# Neural-network predictions (not simulated directly)

[ML-r2SCAN+rVV10 with HSE06 band edges] thortveitite-type yttrium disilicate (110)/antimony (0001) interface: n-type barrier height = 3.32 eV
[ML-r2SCAN+rVV10 with HSE06 band edges] rhombohedral perovskite-type lanthanum aluminate (11−20)/lead (111) interface: n-type barrier height = 1.41 eV
[ML-r2SCAN+rVV10 with HSE06 band edges] B-type pentoxide-type tantalum pentoxide (100)/titanium aluminide (101) interface: n-type barrier height = 0.71 eV
[ML-r2SCAN+rVV10 with HSE06 band edges] Mg(0001) on CaF2(110) (fluorite structure): n-type barrier height = 2.69 eV
[ML-r2SCAN+rVV10 with HSE06 band edges] M′-fergusonite-type yttrium tantalate (−111)/iridium (111) interface: n-type barrier height = 2.41 eV
[ML-r2SCAN+rVV10 with HSE06 band edges] rock salt-type magnesium oxide (110)/ruthenium (0001) interface: n-type barrier height = 3.14 eV
[ML-r2SCAN+rVV10 with HSE06 band edges] Os(0001) on CaWO4(001) (scheelite structure): n-type barrier height = 1.57 eV
[ML-r2SCAN+rVV10 with HSE06 band edges] Hf(0001) on In2O3(0001) (corundum structure): n-type barrier height = -0.68 eV
[ML-r2SCAN+rVV10 with HSE06 band edges] X1 oxyorthosilicate-type lanthanum oxyorthosilicate (−101)/rhodium (111) interface: n-type barrier height = 3.21 eV
[ML-r2SCAN+rVV10 with HSE06 band edges] sinoite-type disilicon dinitride oxide (010)/copper (111) interface: n-type barrier height = 4.25 eV
[ML-r2SCAN+rVV10 with HSE06 band edges] rock salt-type potassium chloride (110)/antimony (0001) interface: n-type barrier height = 3.51 eV
[ML-r2SCAN+rVV10 with HSE06 band edges] olivine-type beryllium aluminate (101)/CuAu (101) interface: n-type barrier height = 4.99 eV
[ML-r2SCAN+rVV10 with HSE06 band edges] rock salt-type lithium fluoride (001)/copper (111) interface: n-type barrier height = 6.43 eV
[ML-r2SCAN+rVV10 with HSE06 band edges] fluorite-type strontium fluoride (111)/aluminum (111) interface: n-type barrier height = 2.43 eV
[ML-r2SCAN+rVV10 with HSE06 band edges] sinoite-type disilicon dinitride oxide (110)/aluminum (111) interface: n-type barrier height = 3.76 eV
[ML-r2SCAN+rVV10 with HSE06 band edges] B-type pentoxide-type niobium pentoxide (100)/gold (111) interface: n-type barrier height = 0.48 eV